RaC₄O₄ [I4/mcm]
functional: ML-HSE06
predicted band gap: 4.1 eV

amorphous SiO₂/HfO₂ with a mixed-oxide dipole layer (75% Y, 25% Ga)
functional: ML-r2SCAN
remark: a learned potential made the glass; this method failed a lab check; the HfO2 is largely crystalline
threshold shift: -0.29 V

LiBiF6·3H2O [P63mc]
functional: ML-r²SCAN and r²SCAN+rVV10
electronic permittivity: 2.3

Rb₂SrTa₂O₇ [Pnma]
functional: ML-r2SCAN
mean electron effective mass: 0.6 electron masses

Ba2VOF6 [Cc]
functional: ML-r²SCAN+U
bulk modulus: 60 GPa

MgInFeCu₄Sn [F-43m]
functional: ML-r2SCAN
plasma frequency: 5.1 eV

amorphous Se-Ge-Sb (33 at.% Ge and 11 at.% Sb, balance Se)
functional: ML-r²SCAN+D3
remark: a learned potential made the glass
formation energy: -0.2 eV/atom

AgCoO₂ [R-3m]
functional: ML-r2SCAN
remark: without LO-TO splitting
highest zone-center phonon frequency: 669 cm⁻¹

amorphous AlSiON (22.4 at.% Al, 18.3 at.% Si, 37.3 at.% O and 21.9 at.% N)
functional: ML-r²SCAN with HSE06's shift
remark: a learned potential made the glass; this method failed a lab check
predicted Tauc gap: 5.2 eV

Ba0.5Ca0.5ZrO3/NaTa0.25Sb0.75O3 on Ca0.5Pb0.5HfO3(001)
functional: an ML model of a dielectric-dependent hybrid + SOC
remark: this method failed a lab check
electron barrier from the first layer into the second: -2.1 eV

InAl₂As₃ [Imm2], temperature: 300
functional: ML-r2SCAN
mean lattice thermal conductivity with one isotope of each element at 300 K by the Boltzmann equation in r2SCAN: 25 W/(m K)

Sr₈Zr₃TiSe₄S₁₂ [Cmmm]
functional: ML-vdW-DF3-opt2
predicted band gap: 0.3 eV